At the ML-r²SCAN level, La₂ZnBi₂H₆O₁₂ (P6₃/m, #176) (remark: without LO-TO splitting) shows a highest-frequency Γ mode without LO–TO splitting of 3717 cm^-1.
According to ML-PBEsol+U, Eu₂SiO₄ (P2₁/c, #14) (remark: without LO-TO splitting) has a highest-frequency Γ mode without LO–TO splitting of 939 cm^-1.
At the ML-r²SCAN level, NdPdBi (F-43m) (remark: without LO-TO splitting) shows a highest-frequency Γ mode without LO–TO splitting of 132 cm^-1.
At the ML-r2SCAN+rVV10 level, Ca(BF₄)₂ (R3̄, #148) (remark: without LO-TO splitting) shows a highest-frequency Γ mode without LO–TO splitting of 1152 cm^-1.
At the ML-r2SCAN+rVV10 level, C8H4IrO4 (P2/c) (remark: without LO-TO splitting) shows a highest-frequency Γ mode without LO–TO splitting of 3165 cm^-1.
According to ML-r²SCAN, Dy₂CF₂ (P3̄m1, #164) (remark: without LO-TO splitting) has a highest-frequency Γ mode without LO–TO splitting of 537 cm^-1.
At the ML-r2SCAN+rVV10 level, Be₃TeSeCl₂ (I2₁3, #199) (remark: without LO-TO splitting) shows a highest-frequency Γ mode without LO–TO splitting of 675 cm^-1.
At the ML-r²SCAN level, RbKAs₂P (Fmmm, #69) (remark: without LO-TO splitting) shows a highest-frequency Γ mode without LO–TO splitting of 428 cm^-1.
According to ML-r2SCAN+rVV10, Tl₂YBiSe₄ (P2/m, #10) (remark: without LO-TO splitting) has a highest-frequency Γ mode without LO–TO splitting of 185 cm^-1.
According to ML-r2SCAN+rVV10, Li4La3YS8 (R-3m) (remark: without LO-TO splitting) has a highest-frequency Γ mode without LO–TO splitting of 325 cm^-1.
At the ML-r2SCAN+U level, Sr₄Mg₄Ni₄Mo₃WO₂₄ (C2/c, #15) (remark: without LO-TO splitting) shows a highest-frequency Γ mode without LO–TO splitting of 879 cm^-1.
At the ML-r²SCAN level, weberite Na₂CuInF₇ (remark: without LO-TO splitting) shows a highest-frequency Γ mode without LO–TO splitting of 558 cm^-1.
At the ML-r2SCAN+U level, Zr8Sn15TcO47F (P1) (remark: without LO-TO splitting) shows a highest-frequency Γ mode without LO–TO splitting of 782 cm^-1.
According to ML-r2SCAN+U, Mg₅Ni₃O₈ (R3̄m, #166) (remark: without LO-TO splitting) has a highest-frequency Γ mode without LO–TO splitting of 591 cm^-1.
At the ML-r²SCAN level, Nb₅Re₅Ni₂Ru₃ (P4₂/nmc, #137) (remark: without LO-TO splitting) shows a highest-frequency Γ mode without LO–TO splitting of 287 cm^-1.
According to ML-r²SCAN, BaSrTa2F14 (R-3c) (remark: without LO-TO splitting) has a highest-frequency Γ mode without LO–TO splitting of 659 cm^-1.